## AlV7Sn16 (space group Fddd)
ML-r2SCAN results
room-temperature resistivity: 140 μΩ·cm

## (111)-oriented tetragonal Ca3 O4 Zn1 surface (space group P4/mmm), from the bulk band edges
ML-HSE06 results
ionisation energy: 4.89 eV

## orthorhombic Pd14 Sc1 Ta1 (space group Fmmm)
ML-r2SCAN results
predicted electronic band gap: 0.00 eV

## monoclinic Cr2 Mn1 Se4 (space group C2/m), at 300 K
ML-r2SCAN results
isotopically pure lattice thermal conductivity: 4.3 W/(m·K)